Estimated by a model fitted to DFT

ML-predicted r²SCAN+rVV10 gives P6/mmm CoSn(10-10) on P4mm PbTiO3(100) (remark: this method failed a lab check: work of separation) a W_sep of 1.35 J/m².

ML-predicted r²SCAN+rVV10 gives Pm-3m HoRh(111) on Pnma IrSi(101) a W_sep of 3.6 J/m².

ML-predicted r²SCAN+rVV10 predicts that cubic LaMg(110)/tetragonal Ga2Te5(121) (remark: this method failed a lab check: work of separation) has a W_sep of 2.05 J/m².

ML-predicted r²SCAN+rVV10 gives Pm-3m YAg(100) on Pnma Sr2Si(001) (remark: this method failed a lab check: work of separation) a W_sep of 1.32 J/m².